Estimates for ideal, clean interfaces

- P-6m2 MoP(10-11) on top of P4/mmm CoPt(101): surrogate r²SCAN+rVV10 work of separation 3.62 J/m²
- C2/m TaSb2(001) on top of P-4m2 AlInAs2(112) [zincblende (110)]: surrogate r²SCAN+rVV10 (remark: this method failed a lab check: work of separation) work of separation 1.74 J/m²